Surrogate-model predictions

baddeleyite-type HfO₂, boron–sodium defect pair (B_Hf–Naᵢ)
functional: surrogate HSE
remark: shallow levels aren't counted
(2+/+) defect level above the top of the valence band: 0.36 eV

α-Al₂O₃, aluminum–beryllium defect pair (Al_O–Be_Al)
functional: ML-HSE
remark: shallow levels aren't counted
(2+/0) defect level above the top of the valence band: 4.39 eV